Approximate values: calculated results with some random noise added.

The entry for As substituting for Ge or Si at the Si₀.₅Ge₀.₅/Si(111) heterointerface (0.65 × 10¹⁴ atoms per square centimeter) (remark: the alloy is an ordered stand-in) records the approximate DFT-r2SCAN energy to transfer the dopant from the Si₀.₅Ge₀.₅ interior to the interface as about -0.08 eV.
The approximate DFT-r2SCAN number for the relative energy when substituting for Si in the first Si₀.₅Ge₀.₅ atomic layer (main interface site = 0) of B in place of Ge or Si at the interface of Si0.5Ge0.5 on Si(110) (1.19×10¹⁴ per cm²) (remark: the alloy is an ordered stand-in) is 0.0 eV.
Density functional theory with approximate DFT-r2SCAN puts the transition level ε(0/3−) measured from the VBM for the (Al_Hf + C_O) complex in HfO₄Zr (Pc, ordered alloy) at about 2.35 eV.
The intergranular segregation free energy that approximate DFT-r2SCAN assigns to N dissolved in Co (hcp) at 700 K is about -0.2 eV.
Density functional theory with approximate DFT-HSE06 puts the binding energy of the complex for Fermi level in the middle of the gap (isolated defects minus complex) for the (As_Ga + C_As) complex in AsGa at about 0.15 eV.
Using approximate DFT-HSE06, we find that the metastable transition level ε(0/1−) measured down from the CBM for interstitial F next to interstitial H in monoclinic HfO2 (P21/c) (remark: F_i–H_i can rearrange into a lower defect) is 0.3 eV.
Note that the approximate DFT-r2SCAN vacancy formation energy for vacancy-assisted diffusion of substitutional Co on Ru sites in Ru is about 3.18 eV.
The metastable transition level ε(4+/3+) measured down from the CBM that approximate DFT-HSE06 assigns to the (N_O + Hᵢ) complex in HfO₂ (Pca2₁) is 4.51 eV.
[approximate DFT-HSE06] The transition level ε(1−/2−) measured down from the CBM for C on O's site next to Ga on Si's site in α-quartz SiO2 (P3221) (remark: C_O–Ga_Si can rearrange into a lower defect) is about 1.89 eV.
